Estimates, from a fitted model

Columns: ML-estimated electron affinity [eV]; ML-estimated bandgap [eV]; ML-estimated highest optical phonon frequency [cm-1]
C5 N5 Se2 | 2.82 4.2 2500
Rb2Sn3HgS8 (rubidium tin mercury sulfide) | 3.52 2.4 380
Nd6Mg5Se10S4 | 3.83 2.4 320
ruthenium tetrabromide (RuBr4) | 5.30 1.3 310
Rb5Bi4Br17 | 3.25 2.6 190
Cs3Er2I6Br3 | 2.04 3.9 180
Rb3Ba2F7 (rubidium barium fluoride) | -0.72 9.9 280
InN0.98Sb0.02 | 4.67 0.77 580